Compound & Symmetry & System & Method & Result \\
\hline
Sr$_{2}$Au$_{3}$Ga$_{4}$Al intermetallic & P3m1 & (11$\bar{2}$1) surface & ML-RPBE & E$_{ads}$(H) from RPBE -0.1 eV \\
Cu$_{3}$Te$_{2}$As$_{2}$Se$_{2}$S$_{2}$(1$\bar{1}$0) surface & P$\bar{1}$ & - & ML-r2SCAN & adsorption energy E$_{ads}$ of O at the r2SCAN level 1.3 eV \\
lutetium iron chromium oxide (Lu$_{2}$FeCrO$_{6}$) & P2$_{1}$/c & (102) surface & ML-RPBE & energy of adsorption of OH (GGA-RPBE) -0.4 eV \\
yttrium vanadium cobalt silicide (Y$_{3}$V$_{3}$Co$_{3}$Si$_{7}$) & Im$\bar{3}$m & (111) surface & ML-RPBE & E$_{ads}$(O) from RPBE -2.0 eV \\
manganese silicide (MnSi) & P2$_{1}$3 & (110) surface & ML-RPBE & E$_{ads}$(O) from RPBE -0.6 eV \\
Ge$_{2}$AgSi$_{3}$(102) surface & P4mm & - & ML-r2SCAN & NH$_{3}$ adsorption energy (r2SCAN) -1.1 eV \\
neodymium zinc selenide (Nd$_{4}$Zn$_{2}$Se) & I4/mmm & (001) surface & an ML model of the study of adsorption in HSE06 (starting from r2SCAN's structures) & E$_{ads}$(H) from HSE06 -0.4 eV \\
hafnium titanium nitride (HfTi$_{3}$N) & Pmn2$_{1}$ & (010) surface & an ML model of the study of adsorption in HSE06+D4 (starting from r2SCAN's structures) & E$_{ads}$(N) from HSE06+D4 -3.1 eV \\
gadolinium rhenium silicide (GdRe$_{4}$Si$_{2}$) & P4$_{2}$/mnm & (110) surface & ML-RPBE & E$_{ads}$(O) from RPBE -1.4 eV \\
TaAl2 & Pnma & (112) surface & an ML model of the study of adsorption in HSE06 (starting from r2SCAN's structures) & E$_{ads}$(H) from HSE06 -0.8 eV \\
barium aluminum oxide (Ba$_{6}$Al$_{7}$O$_{16}$) & I$\bar{4}$3d & (100) surface & ML-BEEF-vdW, on RPBE's structures & adsorption energy ΔE$_{ads}$ of CO calculated with the BEEF-vdW functional -0.9 eV \\
zirconium tantalum carbide (Zr$_{2}$Ta$_{2}$C$_{3}$) & R$\bar{3}$m & (11$\bar{2}$3) surface & ML-RPBE & energy of adsorption of OH (GGA-RPBE) -1.8 eV \\
hafnium niobium carbide (HfNb$_{2}$C$_{2}$) & P$\bar{3}$m1 & (01$\bar{1}$2) surface & an ML model of the study of adsorption in HSE06+D4 (starting from r2SCAN's structures) & ΔE$_{ads}$(CO) at the HSE06-D4 level -3.4 eV \\
V$_{3}$Fe$_{4}$Ni$_{4}$Pt$_{3}$ intermetallic & P$\bar{6}$m2 & (0001) surface & an ML model of the study of adsorption in HSE06+D4 (starting from r2SCAN's structures) & ΔE$_{ads}$(H$_{2}$O) at the HSE06-D4 level -0.8 eV \\
NbRh intermetallic & P4/mmm & (101) surface & ML-r2SCAN & adsorption energy E$_{ads}$ of H at the r2SCAN level -0.9 eV \\
strontium palladium arsenide (SrPdAs$_{3}$) & I4mm & (100) surface & ML-RPBE & E$_{ads}$(C) from RPBE 3.8 eV \\
lithium zinc nitride (Li$_{9}$Zn$_{7}$N$_{8}$) & F$\bar{4}$3m & (211) surface & ML-RPBE & energy of adsorption of CO (GGA-RPBE) -1.6 eV \\
Ni$_{5}$Ge$_{2}$B(001) surface & I4/mcm & - & an ML model of the study of adsorption in HSE06+D4 (starting from r2SCAN's structures) & E$_{ads}$(H) from HSE06+D4 -0.4 eV \\
La5Te7 & C2/m & (001) surface & ML-RPBE & energy of adsorption of OH (GGA-RPBE) -1.5 eV \\
Ir$_{8}$Ga intermetallic & I4/mmm & (110) surface & ML-r2SCAN & adsorption energy E$_{ads}$ of F at the r2SCAN level 0.1 eV \\
Ag$_{2}$TeO$_{6}$(110) surface & P4$_{2}$/mnm & - & an ML model of the study of adsorption in HSE06 (starting from r2SCAN's structures) & H$_{2}$O adsorption energy (HSE06) -0.9 eV \\
calcium manganese nitride (CaMnN$_{2}$) & R$\bar{3}$m & (10$\bar{1}$4) surface & an ML model of the study of adsorption in HSE06+D4 (starting from r2SCAN's structures) & E$_{ads}$(S) from HSE06+D4 -0.8 eV \\
titanium aluminum nitride (Ti$_{4}$AlN$_{2}$) & Cmcm & (130) surface & ML-RPBE & E$_{ads}$(H) from RPBE -1.0 eV \\
molybdenum indium germanide (Mo$_{2}$InGe$_{2}$) & P4/mbm & (211) surface & ML-r2SCAN & adsorption energy E$_{ads}$ of H at the r2SCAN level -0.6 eV \\